Estimates only: a machine-learned model predicted what each named method would give, and no value below is a calculation or measurement. Some random noise has been added.

According to surrogate r2SCAN, the interface segregation energy (referenced to the dopant inside the semiconductor, negative if the best interface site attracts it) for the Zn_i defect at the buried interface of Er5Si3 (Mn5Si3 type)-covered Si(001) (remark: an idealized interface) equals -2.1 eV.
The entry for the MoSi2/Ge(110) heterointerface hosting Ga at a site normally held by Ge (remark: an idealized interface) records the surrogate r2SCAN segregation energy (best interface site versus semiconductor bulk, negative values favour pile-up) as -0.3 eV.
Property: minimum segregation energy (interface minus semiconductor interior, at the most favourable site); system: an extra Li atom between lattice sites at the interface of Si(111) with an overlayer of Hf3Si2 (remark: an idealized interface); surrogate r2SCAN value: -0.16 eV.
For the interfacial dopant segregation energy of the HfSi (FeB type)/SiGe(001) interface with interstitial Ti (remark: an idealized interface), surrogate r2SCAN yields -1.8 eV.
Evaluating the minimum segregation energy (interface minus semiconductor interior, at the most favourable site) for P occupying one Si site at the interface that Si(111) forms with Yb3Ge5 (remark: an idealized interface) with surrogate r2SCAN gives -1.18 eV.
The segregation energy (final minus initial energy as the dopant leaves the semiconductor interior for the best interface site) that surrogate r2SCAN assigns to As substituting for Ge at the boundary between Ge(001) and a film of Mo3Ge (remark: an idealized interface) is about -1.4 eV.
The dopant segregation energy (positive if the dopant prefers the semiconductor interior to every interface site) obtained with surrogate r2SCAN for a single S atom replacing Si placed at the PdGa5 (relaxed from COD 1522867)-on-Si(001) interface (remark: an idealized interface) is -2.5 eV.
For a system consisting of one Bi atom in place of a host Si atom where Nb3Ga meets Si(111) (remark: an idealized interface), the surrogate r2SCAN dopant segregation energy (best interface site relative to the semiconductor interior, negative if the interface is preferred) is -1.14 eV.
Within surrogate r2SCAN, the interfacial segregation energy (energy at the preferred interface site, taking the semiconductor interior as zero) for Sc3Si5 on Si(001) with substitutional Ga at the interface (remark: an idealized interface) comes to -1.6 eV.
Surrogate r2SCAN dopant segregation energy for the amorphous Sn0.6Zn0.4O1.6/Si(001) interface with the S_i defect (remark: an idealized interface; a learned potential made the glass): -2.5 eV.
The surrogate r2SCAN number for the interfacial dopant segregation energy of an interface between YSi (CrB type) and SiGe(110) containing the Mo interstitial (remark: an idealized interface) is -1.37 eV.
The surrogate r2SCAN result for the bulk-to-interface segregation energy of one S atom in an interstitial position in the interfacial region of TiRh3 (relaxed from COD 1537861)/Si(001) (remark: an idealized interface) is -3.9 eV.
As for Pt2Si on Si(111) with substitutional Bi on the Si site at the interface (remark: an idealized interface), the segregation energy (minimum dopant energy over interface sites minus its energy within the semiconductor) with surrogate r2SCAN comes out at -0.64 eV.
Note on the Cr interstitial at the boundary between Si(111) and a film of YGe (remark: an idealized interface): segregation energy (energy change on moving the dopant from inside the semiconductor to its most stable interface site) with surrogate r2SCAN is -1.58 eV.
